Surrogate-model predictions

Crystal & Method & Interface separation energy [J/m^2] \\
\hline
Cmcm NiB(010) on Im-3m Li(111) & estimated r2SCAN+rVV10 & 2.31 \\